Estimates for ideal, clean interfaces

When a cubic TmIn₃(110)/cubic MgSe(100) stack is calculated with ML-estimated r²SCAN+rVV10 (remark: this method failed a lab check: work of separation), the interface separation energy is 0.81 J/m2. We ran ML-estimated r²SCAN+rVV10 on a hexagonal YSi₂(101̄1)/hexagonal Hf₅Si₃(101̄0) stack and found that its interface separation energy is 3.05 J/m2.